Surrogate-model predictions

GaP, interstitial Si atom in charge state -2, zinc-blende by estimated r2SCAN → rate-limiting migration barrier 0.95 eV
o-HfO2 (Pca2_1), complex of Ca substituting for Hf and a vanadium interstitial by ML-predicted HSE06 (remark: shallow levels aren't counted) → (4−/5−) thermodynamic transition level above the valence band edge 6.06 eV
rhombohedral YOF, diffusing La interstitials carrying total charge +3 by ML-r2SCAN → migration barrier 2.45 eV
β-Si3N4, He in interstitial configuration in the +2 charge state by estimated r2SCAN → activation energy for migration 0.22 eV
alpha-quartz SiO2 (P3221), Na on Si's site next to Sn on Si's site by estimated HSE06 (remark: shallow levels aren't counted) → transition level above valence band (+1/0) 1.63 eV
silicon, single Ge atom replacing Si with the As-on-Si substitution as its nearest neighbour by ML-predicted HSE06 → neutral complex dissociation energy -0.01 eV
zinc-blende CdTe, O_Te–V_Te complex carrying total charge 0 by ML-r2SCAN → activation energy for migration 1.78 eV
crystalline InGaZnO4, with Ga and Zn ordered in rows, Be on In's site next to Si on Ga's site by surrogate HSE06 (remark: shallow levels aren't counted) → thermodynamic charge transition level (+2/+1) from the valence band 0.16 eV
tetragonal SrTiO3 (I4/mcm), Se on O's site next to interstitial K by ML-predicted HSE06 (remark: shallow levels aren't counted) → energy of the +7/+5 transition above the valence band top 0.6 eV
wurtzite ZnO (P63mc), Sc on Zn's site next to interstitial Fe by ML-estimated HSE06 (remark: shallow levels aren't counted) → transition level above valence band (+2/+1) 1.91 eV
cubic GaAs, copper in place of one gallium atom next to zirconium at a gallium site by ML-predicted HSE06 → binding energy associated with Cu_Ga(-1) + Zr_Ga(+1) → Cu_Ga–Zr_Ga(0) 0.38 eV
BN (F-43m), complex of interstitial Na and Si at a site normally held by B at nearest-neighbour separation by ML-HSE06 → charge-neutral pair binding energy 2.01 eV